README: all listed values are machine-learned estimates of what the stated method would give and should not be cited as calculations or measurements. Some random noise has been added.

For reference, the estimated r2SCAN minimum segregation energy (interface minus semiconductor interior, at the most favourable site) for a single Ga atom replacing Si at the interface between VGe2 (CrSi2 type) and Si(100) (remark: an idealized interface) is about -1.2 eV.
The total cluster binding energy obtained with estimated HSE06 for a cluster of three Bi substituted next to a vacancy in diamond-cubic Ge (Fd-3m) (remark: all defects neutral) is about 4.3 eV.
For reference, the estimated HSE06 association energy (neutral pair from neutral constituents, > 0 is attractive) for the vacancy-nickel pair (V_O–Niᵢ) in rock-salt magnesium oxide is 5.13 eV.
This section concerns the complex formed by C at an interstitial site and Ta at an interstitial site in α-germanium, whose pairing energy (neutral defects, isolated defects minus complex) in estimated HSE06 is 2.09 eV.
